Surrogate-model predictions

monoclinic hafnium oxide, substitutional phosphorus on the hafnium site next to substitutional titanium on the hafnium site (P_Hf–Ti_Hf) by ML-predicted HSE => association energy (energy released on pairing) for P_Hf[+1] + Ti_Hf[+1] → (P_Hf–Ti_Hf)[+2] 0.48 eV